# Approximate values from a learned model (not simulated directly)

P-3m1 MgCl2(0001) on P63/mmc CaIn2P2(0001) was studied in ML-r²SCAN+rVV10 with HSE06 band edges, where its valence band offset (film relative to the substrate) equals -4.94 eV.

Fm-3m K2Se(111) on Fd-3m Ge(110) was studied in ML-r²SCAN+rVV10 with HSE06 band edges, where its valence band offset (film relative to the substrate) equals -0.77 eV.

the MgO2H2(0001)/AlInP2(100) [zincblende (110)] interface, fit 3 was studied in ML-r²SCAN+rVV10 with HSE06 band edges, where its valence band offset (film relative to the substrate) equals -0.28 eV.

Fm-3m SrO(100) on P-43m Cu3NbS4(100), fit 2 was studied in ML-r²SCAN+rVV10 with HSE06 band edges, where its valence band offset (film relative to the substrate) equals -0.18 eV.